Compound; Functional; Hole barrier from AlP into NaScO2 [eV]
F-43m AlP(100)/R-3m NaScO2(10-14) interface; ML-r2SCAN+rVV10 with HSE06 band edges; 2.72